A fitted model's guesses for known or invented materials (not first-principles results):

ML-r2SCAN+rVV10 run on Cu3Au(111)/WO3(001) (monoclinic tungsten trioxide type) (remark: this method failed a lab check) finished: ideal work of separation = 0.73 J m⁻²
ML-r2SCAN+U run on orthorhombic Na2VCuMoF10 (#62), (011) slab, from the bulk band edges finished: ionization energy = 5.12 eV
ML-HSE06 hybrid DFT run on trigonal Au2AlF9 (gold aluminum fluoride) (#164), (10-13) slab, from the bulk band edges finished: ionization energy = 11.05 eV
ML-r2SCAN+rVV10 run on monoclinic ThBr3I (#12) finished: hole effective mass = 1.65 m_0
ML-r2SCAN meta-GGA run on rhombohedral GeSiP2 (#160), (11-20) slab finished: ionization energy = 5.33 eV
ML-r2SCAN+rVV10 run on melt-quenched amorphous Ga0.51Sr0.49Ox (remark: a learned potential made the glass) finished: mass density ρ_m = 4.74 g/cm³
ML-r2SCAN meta-GGA run on orthorhombic Sr2CaGa6PtAu6 (#63) finished: modulus of rigidity = 26.0 GPa
ML-r2SCAN meta-GGA run on Mg3Ag3Ga8 (Immm) finished: electrical resistivity at 300 K = 17.6 μΩ cm